Estimates, from a fitted model

Each compound, then its ML-estimated Debye temperature θ_D [K]
cesium gadolinium fluoride Cs3GdF6 | 183
Co2PtI4Br4 | 129
LaBiSTeO | 195
nickel tungsten nitride Ni6W6N | 413
Mn-Al-Ir compound Mn7Al5Ir | 468
rhodium terbium oxide Rh15Tb2O15 | 378
cobalt gallium sulfide CoGaS [Pbca] | 394
Sm-Bi-Pt compound Sm3Bi4Pt3 | 182
N2Pd3B | 294
NbAg2 | 284
hafnium oxide HfO66 | 206
Pb-Bi-Pd compound Pb1.55Bi0.45Pd | 156
yttrium rhenium silicide Y2Re3Si5 | 367
scandium silver bismuth oxide Sc2Ag3BiO6 | 287
Ni-Pd compound Ni0.7Pd0.3 | 376
RbK2B6ClO10 | 455
Ba-In-Rh compound Ba2In13Rh4 | 213
ordered In0.8Al0.2Sb | 218
lanthanum iron sulfide LaFe4S12 | 428
CaAs12Os4 | 350
Bi5CdLu3 | 151
TbClS | 249
BaMo2As2 | 269
MnF1.98Cl0.02 | 390
Ca2Fe3(PO)2 | 408
Ti-Al-Ga compound Ti3Al0.22Ga0.78 | 438
NaCe3In9 | 195
TiNbVB | 539
lanthanum barium phosphide La4Ba2P5 | 263
BaTe2Cr2 | 199
Na2CaPHO3F4 | 407
tantalum titanium aluminum carbide Ta1.4Ti1.6AlC2 | 555